These calculated values have been blurred a little, so none is exact.

Note that the approximate HSE06 hybrid DFT pairing energy for neutral pair from neutral constituents (> 0 is attractive) for a nearest-neighbor N_Si–B_Si pair in Si is about 1.10 eV.
Approximate HSE06+SOC predicts the impurity segregation energy from the bulk for Se substituting for Ge in plane 3 at the interface of amorphous Ti0.62(Si,Ge)0.38 on Si0.5Ge0.5 (site 3, with 1 Ti, 1 Ge and 2 Si neighbors, sample 3) to be about -2.4 eV.
For a system consisting of diffusion of niobium-site cobalt via niobium vacancies in Nb, the approximate r2SCAN meta-GGA E_b(sol–vac) (attraction positive) is 0.29 eV.
In this work, the ε(0/2−) − E_v for a nearest-neighbor Ge_Al–Ge_Al pair in AlN (remark: the host may rearrange around Ge_Al–Ge_Al(-2)) at the approximate r2SCAN meta-GGA level is about 4.40 eV.
The approximate r2SCAN meta-GGA shift in band alignment of AlAs with respect to GaAs for scandium sitting on aluminum or gallium sites where the AlAs layer meets the underlying GaAs(001) (0.78×10¹⁴ per cm²) is 0.01 eV.
In the case of a nearest-neighbor F_i–F_i pair in 4H-SiC (P63mc, #186), the metastable ε(0/1−) − E_v from approximate r2SCAN meta-GGA is about 1.8 eV.
